Within ML-r2SCAN, KSiNH4F14 (P1) is found to have an effective mass of holes of 43 m_0.
Within ML-r²SCAN+rVV10, TiAs2S6 (Fdd2) is found to have an effective mass of holes of 1.68 m_0.
Within ML-r2SCAN, Zn2MoO5 (P21/m) is found to have an effective mass of holes of 2.57 m_0.
Within ML-r²SCAN+rVV10, NpBr3Cl (Pmma) is found to have an effective mass of holes of 5.4 m_0.
RbRuH2Cl8 (P-1) was studied in ML-r²SCAN+rVV10, where its effective mass of holes equals 5.5 m_0.
Within ML-r²SCAN+rVV10, K2Cd2PoTeSe2O (P1) is found to have an effective mass of holes of 1.04 m_0.
Within ML-r²SCAN+rVV10, CuC4N10H10I2 (P-1) is found to have an effective mass of holes of 7.8 m_0.
Ti2IBrCl2 (Pmn21) was studied in ML-r²SCAN+U+rVV10, where its effective mass of holes equals 10.4 m_0.
Ti2ON2 (Pm) was studied in ML-r2SCAN, where its effective mass of holes equals 1.07 m_0.
ScIn3P12O36 (Cc) was studied in ML-r2SCAN, where its effective mass of holes equals 23.9 m_0.
CaCoP4O12 (C2/c) was studied in ML-r²SCAN+U, where its effective mass of holes equals 21.5 m_0.
BiHf17Ti6O48 (Cm) was studied in ML-r2SCAN, where its effective mass of holes equals 7.6 m_0.
Ba2HBr2F (P4/nmm) was studied in ML-r2SCAN, where its effective mass of holes equals 2.85 m_0.
BiLi2AlSe4 (I-42m) was studied in ML-r²SCAN+rVV10, where its effective mass of holes equals 0.85 m_0.
Within ML-r²SCAN+U, LiScVBr6 (P-31c) is found to have an effective mass of holes of 15.2 m_0.
Within ML-r²SCAN+rVV10, C8H14AgNO5S (P-1) is found to have an effective mass of holes of 6.6 m_0.
Within ML-r2SCAN, K3NaGa4O8 (P-1) is found to have an effective mass of holes of 9.4 m_0.
BiAl3Te6 (P-4m2) was studied in ML-r²SCAN+rVV10, where its effective mass of holes equals 0.83 m_0.
B12H12BiCl3N2 (P-1) was studied in ML-r²SCAN+rVV10, where its effective mass of holes equals 4.8 m_0.
Within ML-r²SCAN+rVV10, C10H11Cl2NO2 (Pc) is found to have an effective mass of holes of 9.1 m_0.
Ca4GaON3 (Pbca) was studied in ML-r2SCAN, where its effective mass of holes equals 3.9 m_0.
Within ML-r2SCAN, Ca2CuIrO6 (I4/m) is found to have an effective mass of holes of 2.54 m_0.
Within ML-r2SCAN, AgYSe2 (P212121) is found to have an effective mass of holes of 0.65 m_0.
Within ML-r²SCAN+U, LaCoO3 (Pnma) is found to have an effective mass of holes of 2.36 m_0.
Pb7SnTe8 (P-1) was studied in ML-r²SCAN+rVV10, where its effective mass of holes equals 0.190 m_0.
Li2Ca6Zn2Sb3AsP2 (P-1) was studied in ML-r²SCAN+rVV10, where its effective mass of holes equals 0.38 m_0.
Ti7Sn3O20 (Cmmm) was studied in ML-r2SCAN, where its effective mass of holes equals 1.89 m_0.
Within ML-r²SCAN+U+rVV10, CeMn4Ag2Br14 (P42) is found to have an effective mass of holes of 3.4 m_0.
Rb3Ba2AuBi2 (R-3m) was studied in ML-r²SCAN+rVV10, where its effective mass of holes equals 0.81 m_0.
Within ML-r2SCAN, ZnSnF6 (Fm-3m) is found to have an effective mass of holes of 1.65 m_0.
Within ML-r²SCAN+U, CaAg2NiF6 (Pmmn) is found to have an effective mass of holes of 11.6 m_0.
Within ML-r²SCAN+rVV10, (O8H14N2)Br2 (P-1) is found to have an effective mass of holes of 13.2 m_0.